compound	symmetry	system	method	remark	result
CaSn4Te5	R-3m	-	ML-GW (G0W0 from r²SCAN)	-	predicted VBM–CBM gap 0.7 eV
C3H6N4O	P2_1/c	-	ML-r2SCAN meta-GGA	without LO-TO splitting	ω_max(Γ) 3456 cm^-1
Yb4Mg3H14	P-62m	Al on Mg's site	ML-DD-RSH-CAM	further charges may be stable	donor level (+/0) above E_v 2.4 eV
Ba6CuS5	C2/m	(131) surface	ML-r²SCAN+rVV10	-	work function φ 1.9 eV
Zn2FeWO6	P2_1/c	Al replacing W	ML-HSE06 hybrid DFT	further charges may be stable	donor level (+/0) above E_v 0.5 eV
junction between β-AlGa0.75In0.25O3 and β-Al1.25In0.25Ga0.5O3, strained to β-Al0.5Ga1.5O3 (010)	-	-	an ML model of a dielectric-dependent hybrid+SOC	this method failed a lab check	barrier height for holes going from β-AlIn0.25Ga0.75O3 to β-Al1.25In0.25Ga0.5O3 0.1 eV
Co2Ni6Ge	P-3m1	(01-11) surface	ML-RPBE	-	RPBE ΔE_ads(*O) 0.2 eV
Ni2B on a GaAs(110) substrate	-	-	ML-r2SCAN meta-GGA	-	interfacial energy per unit area (γ_int) 1.3 J/m²